Estimates, from a fitted model

For each compound: ML-estimated thermal conductivity [W m⁻¹ K⁻¹]; ML-estimated Debye temperature Θ_D [K]; ML-estimated bulk modulus [gigapascals]; ML-estimated T_m [K]; ML-estimated formation enthalpy [eV/atom]
KSb5C3O4 | 2.28, 190, 19.4, 770, -0.57
Ga0.94Al0.06H3 | 4.23, 270, 10.4, 280, 0.14
Ca0.618Sr0.39Mg0.984Fe0.005Mn0.003C2O6 | 3.59, 530, 99, 1200, -2.4
Rb2SnSb2 | 0.95, 140, 15.4, 800, -0.42
Yb2WO6 | 3.59, 400, 159, 2300, -3.2
PtAsBi | 4.63, 260, 157, 1300, -0.45
Ta2Pb2O7 | 1.79, 320, 122, 1700, -2.4
Zr0.49Ti0.51CoSb | 11.8, 400, 132, 1700, -0.71